1. Au₂SnS₂ (gold tin sulfide) (No. 14), neutral S vacancy, at the S-rich extreme: ML-r2SCAN meta-GGA formation energy 1.4 eV
2. HgGeS (No. 11), neutral S vacancy, at the S-rich extreme: ML-r2SCAN+rVV10 formation energy 1.8 eV
3. Tm3GdO6 (P-1), neutral O vacancy, O-rich: ML-r2SCAN meta-GGA formation energy 6.9 eV
4. NiCdSi₂P₄ (No. 82), neutral Ni vacancy, at the Ni-rich extreme: ML-r2SCAN meta-GGA formation energy 1.9 eV
5. SrB5C2As3 (Cmcm), neutral As vacancy, As-rich: ML-r2SCAN meta-GGA formation energy 3.8 eV
6. InGeO3 (P-31m), neutral O vacancy, O-rich: ML-r2SCAN+rVV10 formation energy 4.1 eV
7. Mn2Pd5Pt5 (C2/m), neutral Pd vacancy, Pd-rich: ML-r2SCAN meta-GGA formation energy 1.3 eV
8. Na₂ZnSiSe₄ (No. 82), neutral Se vacancy, at the Se-rich extreme: ML-r2SCAN meta-GGA formation energy 2.7 eV
9. Sn₂RuTaSe₆ (tin ruthenium tantalum selenide) (No. 14), neutral Se vacancy, at the Se-rich extreme: ML-r2SCAN meta-GGA formation energy 1.7 eV
10. Ca₃Si₂B₆O₁₆ (No. 2), neutral Si vacancy, at the Si-rich extreme: ML-r2SCAN meta-GGA formation energy 13.3 eV
11. La₂ScTiO₆ (lanthanum scandium titanium oxide) (No. 54), neutral O vacancy, at the O-rich extreme: ML-r2SCAN meta-GGA formation energy 6.6 eV
12. MnZrCr₁₀N₁₂ (manganese zirconium chromium nitride) (No. 23), neutral N vacancy, at the N-rich extreme: ML-r2SCAN meta-GGA formation energy 1.2 eV